Surrogate-model predictions

[ML-estimated HSE06] c-BAs, nearest-neighbour configuration of substitutional Br on the As site and a single K atom replacing B: defect-pair binding energy for Br_As(+2) + K_B(0) → Br_As–K_B(+2) = 1.27 eV
[ML-r2SCAN] La2O3 (P-3m1), Nb in interstitial configuration carrying total charge +2, hexagonal: diffusion barrier = 1.8 eV
[ML-HSE06] monoclinic ZrO2, substitutional W on the Zr site directly beside the Ge_Zr substitutional defect: energy released by the reaction Ge_Zr(-2) + W_Zr(-1) → Ge_Zr–W_Zr(-3) = -0.25 eV
[ML-estimated HSE06] zinc-blende ZnSe (F-43m), substitutional Sn on the Zn site as a nearest neighbour of the W_Zn substitutional defect: binding energy (positive if they attract) (Sn_Zn(+2) + W_Zn(0) → Sn_Zn–W_Zn(+2)) = 0.2 eV
[ML-estimated r2SCAN] Sc2O3 (Ia-3), Fe hopping via vacancies, bixbyite, on Sc's site, paired with a vacancy of Sc, charge +2: energy barrier for diffusion (excluding formation) = 2.77 eV
[estimated HSE06] diamond, Fe_C-Cu_i pair: binding energy (attraction positive) for Fe_C(-1) + Cu_i(0) → Fe_C–Cu_i(-1) = 2.34 eV
[estimated HSE06] bixbyite In2O3, Mn_In-Ta_In pair: binding energy of the neutral pair = 0.23 eV
[ML-estimated HSE06] bixbyite Y2O3, La_Y-V_Y complex: fixed-charge binding energy for La_Y(0) + v_Y(0) → La_Y–v_Y(0) = 0.35 eV
[ML-estimated HSE06] β-Si3N4 (P63/m), complex of C on the Si site and Sb at a Si site: binding energy, neutral complex from neutral partners = 1.4 eV
[estimated HSE06] 4H-SiC, Al on Si's site next to Ge on C's site: reaction energy gain for Al_Si(-1) + Ge_C(+1) → Al_Si–Ge_C(0) = 0.77 eV
[ML-HSE06] monoclinic HfO2, interstitial Fe beside substitutional B on the Hf sublattice (remark: shallow levels aren't counted): +3/+2 thermodynamic level below the CBM = 4.67 eV
[estimated HSE06] ZrSiO4, O-site S with an adjacent O vacancy carrying total charge 0, zircon-type: diffusion barrier = 4.17 eV
[ML-predicted HSE06] rhombohedral LaAlO3, Ge_La-Nb_La complex: binding energy associated with Ge_La(-3) + Nb_La(0) → Ge_La–Nb_La(-3) = 0.67 eV
[estimated HSE06] zinc-blende GaAs, nearest-neighbor pair of Mn at a Ga site and a F atom occupying an As site: binding energy (positive if they attract) (between neutral defects) = 1.46 eV
[estimated HSE06] theta-Al2O3, vacant O site adjacent to the C_O substitutional defect: reaction energy gain for C_O(0) + v_O(+1) → C_O–v_O(+1) = 1.69 eV
[ML-predicted HSE06] Hf0.5Zr0.5O2 in hafnia's polar orthorhombic form, with Hf and Zr in alternate (001) planes, Ta_Zr substitution beside Ba at a Hf site: binding energy (positive if they attract) (Ba_Hf(-2) + Ta_Zr(-3) → Ba_Hf–Ta_Zr(-5)) = -0.42 eV
[ML-estimated HSE06] bulk 2H-MoS2, F on S's site next to Se on S's site: pair binding energy at total charge +1 = 0.03 eV
[surrogate HSE06] wurtzite GaN, substitutional lanthanum on the gallium sublattice next to oxygen on the nitrogen site: binding energy (positive if they attract) (between neutral defects) = 0.56 eV
[estimated HSE06] wurtzite ZnO (P63mc), F_O-Fe_i pair (remark: shallow levels aren't counted): +2/+1 level, VBM-referenced = 1.87 eV
[ML-HSE06] diamond cubic Si, Ni_i-Ni_i pair: energy gain upon Ni_i(0) + Ni_i(0) → Ni_i–Ni_i(0) = 0.12 eV
[ML-HSE06] beta-Ga2O3 (C2/m), Ag_Ga-V_Ga pair: binding energy in the neutral charge state = 1.55 eV
[ML-HSE06] wurtzite AlN, Ti_Al-Li_i pair: binding energy for all-neutral constituents = 1.83 eV
[ML-estimated r2SCAN] TiO2 (I41/amd), F migration by the vacancy mechanism, anatase, on O's site, paired with a vacancy of O, charge +1: migration barrier = 2.29 eV
[ML-HSE] alpha-quartz GeO2 (P3121), Lu on Ge's site next to interstitial vanadium (V, which isn't a vacancy) (remark: shallow levels aren't counted): (2+/+) defect level above the top of the valence band = 0.66 eV